Output of a DFT surrogate for materials that may not exist (not first-principles results).

[ML-r2SCAN+rVV10 with HSE06 band edges] P6_3/mcm Mn5Ge3(0001) deposited on Pna2_1 MgSiN2(010) (remark: this method failed a lab check): Φ_Bn = 2.9 eV
[ML-r2SCAN+rVV10] Fm-3m InTe(100) on top of Pnma SrSnO3(010) (remark: this method failed a lab check): work of separation W_sep = 0.9 J m⁻²
[ML-r²SCAN] SrZnTaN3 (Cc): r2SCAN high-frequency relative permittivity = 5.6
[ML-r2SCAN+rVV10] melt-quenched amorphous La0.38W0.32Zr0.3O2.13 (remark: a learned potential made the glass): mass density (ρ) = 6.2 g/cc
[ML-r²SCAN] Sn2Bi2ScLiNa6O12 (C2/m, no. 12): estimated electronic band gap = 2.6 eV
[ML-r2SCAN with HSE06 band edges] ZnTe(001) contacted by Y5Sn3 (remark: this method failed a lab check): Φ_Bn = 0.7 eV
[ML-r2SCAN+rVV10] AuNi2Br3 (P2_1/m, no. 11): bulk modulus B = 24 GPa
[ML-HSE] V3SrBa3O4 (P4/mbm, no. 127): estimated electronic band gap = 0.0 eV
[ML-r²SCAN] strontium orthogermanate (P2_1/c, no. 14), neutral Ge monovacancy (VGe), in the germanium-rich limit: formation energy = 8.8 eV
[ML-r²SCAN] amorphous HfO2–largely disordered PdTi interface (remark: a learned potential made the glass; this method failed a lab check): gate electrode EWF = 3.8 eV
[ML-r²SCAN] CdS(10-10) contacted by Gd3Si5: interfacial energy per unit area (γ_int) = -0.9 J m⁻²
[ML-r2SCAN+rVV10] melt-quenched amorphous Zr0.39Hf0.36Bi0.25O1.875 (remark: a learned potential made the glass): energy of formation ΔE_f = -3.2 eV/atom